These calculated values have been blurred a little, so none is exact.

[approximate r²SCAN] The segregation energy (from the interior of Ge) for Br as an interstitial at the interface of Si0.5Ge0.5 on Ge(001) (0.78×10¹⁴ per cm²) (remark: the alloy is an ordered stand-in) is about -0.20 eV.
Entry for lead occupying germanium or silicon sites at the interface of silicon grown on (001)-oriented Si$_{0.75}$Ge$_{0.25}$ (0.83×10¹⁴ per cm²) (remark: the alloy is an ordered stand-in): approximate r²SCAN shift of the band offsets (Si less Si0.75Ge0.25) = about 0.0 eV.
The entry for V$_\text{Ga}$–Fe$_\text{Ga}$ in alpha-gallium nitride records the approximate HSE binding energy (positive if they attract) (Fe_Ga(0) + v_Ga(+1) → Fe_Ga–v_Ga(+1)) as about 0.19 eV.
With exchange and correlation described by approximate HSE, the metastable transition level below conduction band (+1/0) for O$_\text{i}$–H$_\text{i}$ in cubic yttrium oxide is about 3.8 eV.
In the approximate HSE description of the interface of Si0.5Ge0.5 on Si(111) (remark: the alloy is an ordered stand-in), the conduction band offset (Si0.5Ge0.5 less Si) is 0.05 eV.
What does approximate HSE06 (Ansatz, unrelaxed) give for the shift of the electron barrier of Ga_Si at the a-Zr$_{0.50}$Si$_{0.50}$/Si contact (plane 3, site 1, 4 Si neighbours, sample 3)? 0.72 eV.
The approximate r²SCAN migration barrier (in all three dimensions) for vacancy-assisted diffusion of substitutional Zn on Ca sites in CaF$_2$ (calcium fluoride) (Fm$\bar{3}$m, cubic, fluorite-type, -2 charge state) is about 1.17 eV.
Approximate HSE06+SOC puts the hole barrier from the first layer into the second for the Al$_{0.8125}$Ga$_{0.1875}$As/AlAs interface, (001) orientation, at the in-plane lattice constant of Al$_{0.4375}$Ga$_{0.5625}$As at -0.06 eV.
Note that the approximate HSE06+SOC segregation energy from the bulk for Sn for Si in plane 1 (site 4, with 4 Ti and 3 Si as neighbours) at a contact of amorphous Ti0.50Si0.50 on Si, sample 1 is about -0.24 eV.
For the β-AlIn$_{0.25}$Ga$_{0.75}$O$_3$/β-Al$_{0.75}$In$_{0.5}$Ga$_{0.75}$O$_3$ interface, (010) orientation, at the in-plane lattice constant of β-Ga$_2$O$_3$, we find the approximate dielectric-dependent hybrid+SOC electron barrier from the first layer into the second to be -0.38 eV.
